Machine-learning estimates

When a vacancy on the O sublattice (V_{O}) in orthorhombic CaSiO3 (P212121, no. 19) is calculated with ML-HSE06 (remark: further charges may be stable), the acceptor ionization energy (0/1−) is 6.7 eV.

When an O self-interstitial (O_{i}) in rhombohedral BaSrTl6Se4O10 (R-3m, no. 166) is calculated with ML-HSE06 (remark: further charges may be stable), the acceptor ionization energy (0/1−) is 1.3 eV.

We ran ML-DD-RSH-CAM on a substitutional Pb impurity at the Bi site (Pb_{Bi}) in triclinic Bi2S3 (P-1, no. 2) (remark: further charges may be stable) and found that its acceptor ionization energy (0/1−) is 0.4 eV.

We ran ML-r2SCAN with HSE06 band edges on a substitutional Al impurity at the Sn site (Al_{Sn}) in tetragonal Zn2SnSiP4 (I-4, no. 82) (remark: further charges may be stable) and found that its acceptor ionization energy (0/1−) is 0.0 eV.

We ran ML-r2SCAN with HSE06 band edges on a substitutional K impurity at the Ba site (K_{Ba}) in orthorhombic BaSiN2 (Cmce, no. 64) (remark: further charges may be stable) and found that its acceptor ionization energy (0/1−) is 0.4 eV.

When a substitutional C impurity at the P site (C_{P}) in monoclinic ZnGeAsP (Cc, no. 9) is calculated with ML-r2SCAN with HSE06 band edges (remark: further charges may be stable), the acceptor ionization energy (0/1−) is 0.0 eV.

We ran ML-r2SCAN with HSE06 band edges on a substitutional As impurity at the Si site (As_{Si}) in orthorhombic Sr2Si (Pnma, no. 62) (remark: further charges may be stable) and found that its acceptor ionization energy (0/1−) is 1.0 eV.

When a substitutional Li impurity at the Zn site (Li_{Zn}) in monoclinic Zn2MoO4(TeO3) (P21, no. 4) is calculated with ML-r2SCAN with HSE06 band edges (remark: further charges may be stable), the acceptor ionization energy (0/1−) is 1.2 eV.

We ran ML-r2SCAN with HSE06 band edges on a substitutional Li impurity at the Be site (Li_{Be}) in triclinic Rb8Be4Po7Se (P-1, no. 2) (remark: further charges may be stable) and found that its acceptor ionization energy (0/1−) is 0.7 eV.

When N on Se's site in Ag2CdGeSe4 (I-42m) is calculated with ML-DD-RSH-CAM (remark: further charges may be stable), the acceptor ionization energy (0/1−) is 0.5 eV.

We ran ML-r2SCAN with HSE06 band edges on Dy on Cd's site in CuCd2AlS4 (I-42m) (remark: further charges may be stable; 4f levels left out) and found that its acceptor ionization energy (0/1−) is 2.3 eV.

We ran ML-HSE06 on a vacancy on the Nb sublattice (V_{Nb}) in cubic Cu6TaNbSe8 (F-43m, no. 216) (remark: further charges may be stable) and found that its acceptor ionization energy (0/1−) is 0.9 eV.

We ran ML-r2SCAN+rVV10 with HSE06 band edges on a substitutional Al impurity at the Si site (Al_{Si}) in tetragonal CuInSiTe4 (I-4, no. 82) (remark: further charges may be stable) and found that its acceptor ionization energy (0/1−) is 0.0 eV.

When a H interstitial (H_{i}) in orthorhombic La2WO6 (Pmn21, no. 31) is calculated with ML-DD-RSH-CAM (remark: further charges may be stable), the acceptor ionization energy (0/1−) is 4.9 eV.

We ran ML-r2SCAN with HSE06 band edges on O vacancy in Y3Bi5O12 (Pmna) (remark: further charges may be stable) and found that its acceptor ionization energy (0/1−) is 3.0 eV.

We ran ML-HSE06 on a substitutional Li impurity at the Zn site (Li_{Zn}) in monoclinic Sr2ZnBiP (P21/m, no. 11) (remark: further charges may be stable) and found that its acceptor ionization energy (0/1−) is 0.0 eV.